Task: estimate the ML-r2SCAN+rVV10 result for yttrium dodecaboride (110) on a Cu2CdGeTe4(001) substrate (remark: this method failed a lab check).
Answer: work of separation per unit area 1.31 J/m^2

Q: What does ML-r2SCAN+rVV10 give for β-Co(100) on a nickel ferrite (011) [spinel (111)] substrate (remark: this method failed a lab check)?
A: The work of separation per unit area is 2.14 J/m^2.

Q: What does ML-r2SCAN+rVV10 give for PtCoO2(01-12) on a molybdenum diselenide (0001) substrate (remark: this method failed a lab check)?
A: The work of separation per unit area is 0.63 J/m^2.

Task: estimate the ML-r2SCAN+rVV10 result for Ca3SiO(001) on a lanthanum fluorosulfide (001) substrate (remark: this method failed a lab check).
Answer: work of separation per unit area 0.82 J/m^2

Q: What does ML-r2SCAN+rVV10 give for P63/mmc CaIn2P2(0001) on Im-3m Ta(110), fit 3 (remark: this method failed a lab check)?
A: The work of separation per unit area is 2.93 J/m^2.

Task: estimate the ML-r2SCAN+rVV10 result for potassium cuprate(III) (110) on a magnesium stannide (110) substrate, coincidence cell 2 (remark: this method failed a lab check).
Answer: work of separation per unit area 1.37 J/m^2

Task: estimate the ML-r2SCAN+rVV10 result for yttrium diboride (10-11) on a gallium phosphide (110) substrate (remark: this method failed a lab check).
Answer: work of separation per unit area 1.83 J/m^2

Q: What does ML-r2SCAN+rVV10 give for F-43m ZnTe(100) on I-42d CuInSe2(110) (remark: this method failed a lab check)?
A: The work of separation per unit area is 0.58 J/m^2.

Task: estimate the ML-r2SCAN+rVV10 result for hexagonal boron nitride (0001) on an yttrium borate (100) substrate (remark: this method failed a lab check).
Answer: work of separation per unit area 0.51 J/m^2

Q: What does ML-r2SCAN+rVV10 give for cobalt monogermanide (001) on a hexagonal zinc sulfide (10-10) [4H polytype] substrate (remark: this method failed a lab check)?
A: The work of separation per unit area is 1.66 J/m^2.

Q: What does ML-r2SCAN+rVV10 give for tetragonal germanium dioxide (100) on an yttrium scandate (001) substrate (remark: this method failed a lab check)?
A: The work of separation per unit area is 2.87 J/m^2.

Q: What does ML-r2SCAN+rVV10 give for Mg4Nb2O9(0001) on a palladium(110) substrate, coincidence cell 4 (remark: this method failed a lab check)?
A: The work of separation per unit area is 1.61 J/m^2.

Task: estimate the ML-r2SCAN+rVV10 result for copper(110) on a calcium oxide (100) substrate (remark: this method failed a lab check).
Answer: work of separation per unit area 1.07 J/m^2

Q: What does ML-r2SCAN+rVV10 give for tungsten disilicide (101) on a monoclinic gallium oxide (100) substrate (remark: this method failed a lab check)?
A: The work of separation per unit area is 0.82 J/m^2.

Q: What does ML-r2SCAN+rVV10 give for Ag2BaSnS4(001) on an YGe3(010) substrate (remark: this method failed a lab check)?
A: The work of separation per unit area is 1.75 J/m^2.

Task: estimate the ML-r2SCAN+rVV10 result for Ti2Se(010) on a copper antimony disulfide (001) substrate (remark: this method failed a lab check).
Answer: work of separation per unit area 2.60 J/m^2

Task: estimate the ML-r2SCAN+rVV10 result for nickel disilicide (110) on a SrAs(10-10) substrate (remark: this method failed a lab check).
Answer: work of separation per unit area 1.47 J/m^2

Task: estimate the ML-r2SCAN+rVV10 result for CoGa3(001) on a strontium dialuminate (110) substrate (remark: this method failed a lab check).
Answer: work of separation per unit area 1.67 J/m^2

Q: What does ML-r2SCAN+rVV10 give for platinum digermanide (110) on an indium phosphide (111)B substrate (remark: this method failed a lab check)?
A: The work of separation per unit area is 1.42 J/m^2.

Task: estimate the ML-r2SCAN+rVV10 result for F-43m SiC(100) on Pmc21 ScAlN2(110) [wurtzite (10-10)] (remark: this method failed a lab check).
Answer: work of separation per unit area 3.30 J/m^2

Q: What does ML-r2SCAN+rVV10 give for Ba2ZnBi2(010) on a monoclinic zirconia(110) substrate (remark: this method failed a lab check)?
A: The work of separation per unit area is 0.84 J/m^2.

Q: What does ML-r2SCAN+rVV10 give for niobium(110) on an ErMg(111) substrate (remark: this method failed a lab check)?
A: The work of separation per unit area is 2.72 J/m^2.

Q: What does ML-r2SCAN+rVV10 give for Ga2AsP(100) [zincblende (110)] on a barium dititanate (10-1) substrate (remark: this method failed a lab check)?
A: The work of separation per unit area is 1.06 J/m^2.

Q: What does ML-r2SCAN+rVV10 give for magnesium iodide (0001) on a body-centered cubic tungsten(111) substrate (remark: this method failed a lab check)?
A: The work of separation per unit area is 0.65 J/m^2.

Task: estimate the ML-r2SCAN+rVV10 result for indium(110) on a rubidium azide (001) substrate (remark: this method failed a lab check).
Answer: work of separation per unit area 0.29 J/m^2

Q: What does ML-r2SCAN+rVV10 give for CuAu3(111) on a zinc metatitanate (10-14) substrate (remark: this method failed a lab check)?
A: The work of separation per unit area is 0.85 J/m^2.

Q: What does ML-r2SCAN+rVV10 give for PtSb(10-10) on a magnesium fluoride (100) substrate (remark: this method failed a lab check)?
A: The work of separation per unit area is 0.24 J/m^2.

Q: What does ML-r2SCAN+rVV10 give for hexagonal gallium nitride (11-20) on a ScAlN2(100) [wurtzite (11-20)] substrate (remark: this method failed a lab check)?
A: The work of separation per unit area is 2.96 J/m^2.

Q: What does ML-r2SCAN+rVV10 give for I41/amd YSi2(001) on R-3m RbDyO2(0001) (remark: this method failed a lab check)?
A: The work of separation per unit area is 0.33 J/m^2.

Q: What does ML-r2SCAN+rVV10 give for Ta2AlC(0001) on a silicon carbide (110) [F-43m] substrate (remark: this method failed a lab check)?
A: The work of separation per unit area is 4.79 J/m^2.

Q: What does ML-r2SCAN+rVV10 give for lanthanum copper oxysulfide (102) on a Ti2AlC(0001) substrate (remark: this method failed a lab check)?
A: The work of separation per unit area is 2.76 J/m^2.

Q: What does ML-r2SCAN+rVV10 give for Sr3BiN(110) on a lead sesquioxide (100) substrate (remark: this method failed a lab check)?
A: The work of separation per unit area is 1.49 J/m^2.